Learned estimates of DFT results for materials that may not exist (not simulated directly).

According to ML-r2SCAN+rVV10 with HSE06 band edges, O on Si's site in SiS2 (space group P21/c) (in the growth that favours it most) (remark: further charges may be stable) has a formation energy ΔEf with the Fermi level at the center of the bandgap of 2.81 eV.
At the ML-r2SCAN with HSE06 band edges level, the Na_Ca defect in calcium silver scandium sulfide CaAgScS3 (space group P21/m, monoclinic) (in the growth that favours it most) (remark: further charges may be stable) shows a formation energy ΔEf with the Fermi level at the center of the bandgap of -0.50 eV.
According to ML-r2SCAN with HSE06 band edges, the Cl_O defect in BaZn2Si2O7 (space group Cmcm, orthorhombic) (in the growth that favours it most) (remark: further charges may be stable) has a formation energy ΔEf with the Fermi level at the center of the bandgap of 1.24 eV.
At the ML-r2SCAN+rVV10 with HSE06 band edges level, the V_As defect in Ga3AsSe3 (space group Cm, monoclinic) (in the growth that favours it most) (remark: further charges may be stable) shows a formation energy ΔEf with the Fermi level at the center of the bandgap of 2.29 eV.
At the ML-r2SCAN with HSE06 band edges level, Ti on Nb's site in Li8TaNb7O24 (space group R3) (in the growth that favours it most) (remark: further charges may be stable) shows a formation energy ΔEf with the Fermi level at the center of the bandgap of -0.06 eV.
According to ML-r2SCAN with HSE06 band edges, vanadium substituting for Sr in barium strontium gold oxide BaSr4Au2O8 (space group I4/mmm, tetragonal) (in the growth that favours it most) (remark: further charges may be stable) has a formation energy ΔEf with the Fermi level at the center of the bandgap of 5.69 eV.
According to ML-r2SCAN+rVV10 with HSE06 band edges, the Al_Sn defect in SnPO3F (tin(II) monofluorophosphate) (space group P21/c, monoclinic) (in the growth that favours it most) (remark: further charges may be stable) has a formation energy ΔEf with the Fermi level at the center of the bandgap of 2.58 eV.
At the ML-r2SCAN+rVV10 with HSE06 band edges level, the Cl_Se defect in Cd2ZnSe2S (space group Cmc21, orthorhombic) (in the growth that favours it most) (remark: further charges may be stable) shows a formation energy ΔEf with the Fermi level at the center of the bandgap of -0.07 eV.
According to an ML model of the study of a defect (r2SCAN+rVV10, against HSE06's band edges), the Br_S defect in HgS (mercury sulfide) (space group P3221, trigonal) (remark: further charges may be stable) has an E_f(defect) at EF = (EV + EC)/2 for the most favorable chemical potentials of 0.59 eV.
At the ML-r2SCAN with HSE06 band edges level, the Te_Cd defect in CdGa2Te4 (cadmium gallium telluride) (space group P-421m, tetragonal) (in the growth that favours it most) (remark: further charges may be stable) shows a formation energy ΔEf with the Fermi level at the center of the bandgap of 1.22 eV.
At the ML-r2SCAN with HSE06 band edges level, N on O's site in Li3BO3 (space group P21/c) (in the growth that favours it most) (remark: further charges may be stable) shows a formation energy ΔEf with the Fermi level at the center of the bandgap of 1.66 eV.
At the ML-r2SCAN+rVV10 with HSE06 band edges level, the Si_P defect in barium indium phosphide Ba2In5P5 (space group Pnma, orthorhombic) (in the growth that favours it most) (remark: further charges may be stable) shows a formation energy ΔEf with the Fermi level at the center of the bandgap of 0.32 eV.